Learned estimates of DFT results for real and hypothetical materials (not first-principles results):

We ran ML-HSE06 hybrid DFT on orthorhombic RbBa5Ag2P5I7 (space group Imma, No. 74) and found that its predicted band gap is 0.15 eV.
We ran ML-HSE06 hybrid DFT on monoclinic RbVTe2(STe4)·3H2O (space group P2_1, No. 4) and found that its predicted band gap is 1.20 eV.
When Zr2OSe3 (space group P4/nmm) is calculated with ML-HSE06 hybrid DFT, the predicted band gap is 0.43 eV.
We ran ML-HSE06 hybrid DFT on Hg2BiBr (space group Cmcm) and found that its predicted band gap is 0.00 eV.
We ran ML-HSE06 hybrid DFT on rhombohedral Ba3LaScS6 (space group R-3c, No. 167) and found that its predicted band gap is 3.15 eV.
When orthorhombic Cu2As3 (space group Pnnm, No. 58) is calculated with ML-HSE06 hybrid DFT, the predicted band gap is 0.00 eV.
When monoclinic LiBa5LuMg5O12 (space group C2, No. 5) is calculated with ML-HSE06 hybrid DFT, the predicted band gap is 4.58 eV.
When tetragonal Ag2IrPS4 (space group I-4, No. 82) is calculated with ML-HSE06+D3, the predicted band gap is 2.02 eV.
We ran ML-HSEsol on monoclinic Zr3O3N2 (space group Cc, No. 9) and found that its predicted band gap is 4.02 eV.
We ran ML-HSE06 hybrid DFT on monoclinic Y3PaPu2C6 (space group C2/m, No. 12) and found that its predicted band gap is 0.00 eV.
When glaserite-type Rb3NaRu2O8 is calculated with ML-HSE06 hybrid DFT, the predicted band gap is 2.60 eV.
When orthorhombic Au3VS4 (space group Ibca, No. 73) is calculated with ML-HSE06 hybrid DFT, the predicted band gap is 1.35 eV.
We ran an ML model of an optimally tuned hybrid with spin-orbit coupling on trigonal LuCuSe2 (space group P3m1, No. 156) and found that its predicted band gap is 2.13 eV.
We ran ML-HSE06 hybrid DFT on rhombohedral Cd3Hg3Te2SeS3 (space group R3m, No. 160) and found that its predicted band gap is 0.27 eV.
When Rb2MnH6 (space group Fm-3m) is calculated with ML-HSE06 hybrid DFT, the predicted band gap is 4.62 eV.
We ran ML-HSE06 hybrid DFT on trigonal Ca2MgS3 (space group P-3m1, No. 164) and found that its predicted band gap is 3.58 eV.